Machine-learning estimates, not calculations

hexagonal GaN, indium-vacancy pair (InGa–VN) | ML-HSE06 | association energy (positive = bound) for In_Ga⁰ + Vac_N⁺³ → (In_Ga-Vac_N)⁺³ 0.08 eV
zinc-blende Si₀.₅Ge₀.₅, phosphorus-selenium pair (PGe–SeGe), an ordered alloy | estimated HSE06 | association energy (positive = bound) for P_Ge⁺¹ + Se_Ge⁰ + e⁻ → (P_Ge-Se_Ge)⁰ 0.37 eV
monoclinic ZrO2 in P21/c, B on Zr's site next to Sc on Zr's site | ML-HSE06 | association energy (positive = bound) for B_Zr⁺¹ + Sc_Zr⁰ → (B_Zr-Sc_Zr)⁺¹ 1.13 eV
beta-Si3N4 in P63/m, B on Si's site next to N on Si's site | surrogate HSE06 | association energy (positive = bound) for B_Si⁰ + N_Si⁺² → (B_Si-N_Si)⁺² 1.11 eV
β-Ga2O3 in C2/m, Mo on Ga's site next to N on O's site | ML-estimated HSE06 | association energy (positive = bound) for Fermi level in the middle of the gap 1.12 eV
wurtzite ZnO in P6₃mc, no. 186, carbon-silicon pair (CZn–SiZn) | ML-estimated HSE06 | association energy (positive = bound) for C_Zn⁺² + Si_Zn⁺² → (C_Zn-Si_Zn)⁺⁴ -0.99 eV
alpha-quartz SiO₂, magnesium-sodium pair (Mg_Si–Naᵢ) | ML-HSE06 | association energy (positive = bound) for neutral pair from neutral constituents 6.93 eV
2H-WSe₂, magnesium-phosphorus pair (MgW–PSe) | surrogate HSE06 | association energy (positive = bound) for Mg_W⁰ + P_Se⁰ + h⁺ → (Mg_W-P_Se)⁺¹ 0.82 eV
cubic diamond (C), phosphorus-beryllium pair (P_C–Beᵢ) | estimated HSE06 | association energy (positive = bound) for Fermi level at the conduction band minimum 1.06 eV
rutile GeO₂ in P4₂/mnm, no. 136, magnesium-molybdenum pair (MgGe–MoGe) | ML-predicted HSE06 | association energy (positive = bound) for neutral pair from neutral constituents 5.41 eV
alpha-Al₂O₃, cobalt-manganese pair (Coᵢ–Mnᵢ) | ML-HSE06 | association energy (positive = bound) for Coᵢ⁺¹ + Mnᵢ⁰ → (Coᵢ-Mnᵢ)⁺¹ 0.75 eV
monoclinic ordered Hf₀.₅Zr₀.₅O₂ in Pc, no. 7, lithium-lithium pair (LiZr–LiZr), an ordered alloy | ML-HSE06 | association energy (positive = bound) for Li_Zr⁻¹ + Li_Zr⁻¹ → (Li_Zr-Li_Zr)⁻² 1.46 eV
cubic ZnTe in F4̄3m, no. 216, lithium-zinc pair (Liᵢ–Znᵢ) | ML-HSE06 | association energy (positive = bound) for Liᵢ⁺¹ + Znᵢ⁺² → (Liᵢ-Znᵢ)⁺³ -0.56 eV
rutile SnO2 in P42/mnm, Si on O's site next to interstitial Ni | ML-predicted HSE06 | association energy (positive = bound) for Si_O⁺⁴ + Niᵢ⁺² → (Si_O-Niᵢ)⁺⁶ -1.81 eV
diamond cubic Si in Fd-3m, C on Si's site next to interstitial Co | ML-estimated HSE06 | association energy (positive = bound) for C_Si⁰ + Coᵢ⁺¹ → (C_Si-Coᵢ)⁺¹ -0.11 eV
CuAu-type In₀.₅Ga₀.₅As, carbon-tin pair (CAs–SnGa), an ordered alloy | ML-estimated HSE06 | association energy (positive = bound) for Fermi level at the valence band maximum 0.44 eV
bixbyite In2O3 in Ia-3, Ga on In's site next to P on In's site | estimated HSE06 | association energy (positive = bound) for Ga_In⁰ + P_In⁺² → (Ga_In-P_In)⁺² 0.29 eV
hexagonal La₂O₃ in P3̄m1, no. 164, boron-nitrogen pair (BLa–NO) | ML-HSE06 | association energy (positive = bound) for B_La⁺² + N_O⁺⁵ → (B_La-N_O)⁺⁷ 2.39 eV
HfO2 in Pca21, La on Hf's site next to interstitial F | ML-predicted HSE06 | association energy (positive = bound) for La_Hf⁻¹ + Fᵢ⁻¹ → (La_Hf-Fᵢ)⁻² 0.47 eV
zinc-blende InP, cadmium-zirconium pair (CdIn–ZrIn) | ML-predicted HSE06 | association energy (positive = bound) for neutral pair from neutral constituents 1.67 eV
4H-SiC, bismuth-silicon pair (Bi_C–Siᵢ) | estimated HSE06 | association energy (positive = bound) for Bi_C⁻¹ + Siᵢ⁰ → (Bi_C-Siᵢ)⁻¹ 1.25 eV
zinc-blende GaP, germanium-phosphorus pair (GeGa–PGa) | ML-HSE06 | association energy (positive = bound) for Ge_Ga⁺¹ + P_Ga⁺¹ → (Ge_Ga-P_Ga)⁺² -0.29 eV
2H-WS₂ in P6₃/mmc, no. 194, boron-tantalum pair (BW–TaW) | ML-predicted HSE06 | association energy (positive = bound) for neutral pair from neutral constituents 0.39 eV
monoclinic InGaZnO₄ in P2/m, no. 10, scandium-oxygen pair (Sc_In–Oᵢ), an ordered alloy | estimated HSE06 | association energy (positive = bound) for neutral pair from neutral constituents 0.33 eV